Machine-learning estimates for real and hypothetical materials (not first-principles results).

Task: estimate the ML-r2SCAN result for amorphous Bi79Nb21 oxynitride with 30% N (remark: a learned potential made the glass).
Answer: low-frequency dielectric constant 30.0

Q: What does ML-r2SCAN give for Cs<sub>2</sub>Ni<sub>3</sub>RuP<sub>4</sub> (cesium nickel ruthenium phosphide) (P-4m2, no. 115)?
A: The shear modulus is 30.5 GPa.

Task: estimate the ML-DD-RSH-CAM result for O vacancy in Sc3AlO6 (R-3) (remark: further charges may be stable).
Answer: transition level ε(0/+1) measured from the VBM 5.24 eV

Q: What does ML-r²SCAN+rVV10 give for the (110) surface of Ni2GeO4 (I-42d)?
A: The ionization energy is 6.68 eV.

Q: What does ML-HSE06 give for a (102) slab of NaCdAs (sodium cadmium arsenide) (P4/nmm, no. 129) (from the bulk band edges)?
A: The ionization energy is 3.84 eV.

Task: estimate the ML-r2SCAN result for the YS/BeTe(001) metal-semiconductor junction.
Answer: interfacial energy -0.32 J m⁻²

Task: estimate the ML-r²SCAN+rVV10 result for AgMg(110) on CaO(110) (rock salt structure) (remark: this method failed a lab check).
Answer: separation work 1.46 J m⁻²

Task: estimate the ML-HSE06 + spin-orbit coupling result for Hg0.0625Mg0.9375Te/MgTe on CdTe(001) (remark: this method failed a lab check).
Answer: conduction-band edge of MgTe above that of Hg<sub>0.0625</sub>Mg<sub>0.9375</sub>Te 0.21 eV

Q: What does ML-r2SCAN give for Li3NdSb2 (P-3m1)?
A: The bulk modulus B<sub>0</sub> is 44.9 GPa.

Task: estimate the ML-r²SCAN with HSE06 band edges result for Hf4CuSi4 on ZnO(0001) (remark: this method failed a lab check).
Answer: n-type barrier height -0.90 eV

Task: estimate the ML-r²SCAN+U result for YIrO3 (Cmm2).
Answer: electron effective mass 1.90 m_0

Q: What does ML-r2SCAN give for Li<sub>2</sub>MgUS<sub>4</sub> (lithium magnesium uranium sulfide) (P2/m, no. 10)?
A: The static relative permittivity is 18.7.

Q: What does ML-HSE06 + spin-orbit coupling give for the Al<sub>0.625</sub>Ga<sub>0.375</sub>As<sub>0.875</sub>P<sub>0.125</sub>/AlP heterojunction, (001) orientation, at the in-plane lattice constant of GaAs<sub>0.125</sub>P<sub>0.875</sub> (remark: this method failed a lab check)?
A: The valence-band edge of Al<sub>0.625</sub>Ga<sub>0.375</sub>As<sub>0.875</sub>P<sub>0.125</sub> above that of AlP is 0.88 eV.

Q: What does ML-r²SCANh give for Sm17YBi6O36 (P1) (remark: 4f levels left out)?
A: The estimated electronic band gap is 3.77 eV.

Task: estimate the ML-r²SCAN+rVV10 result for Ba2NiP3 (Pc).
Answer: plasma frequency 1.96 eV

Q: What does ML-HSE06 + spin-orbit coupling give for the In<sub>0.3125</sub>Al<sub>0.6875</sub>P<sub>0.875</sub>Sb<sub>0.125</sub>/InAlAs (In content 25%) heterojunction, (001) orientation, at the in-plane lattice constant of GaAs (remark: this method failed a lab check)?
A: The conduction-band edge of In<sub>0.25</sub>Al<sub>0.75</sub>As above that of In<sub>0.3125</sub>Al<sub>0.6875</sub>P<sub>0.875</sub>Sb<sub>0.125</sub> is 0.15 eV.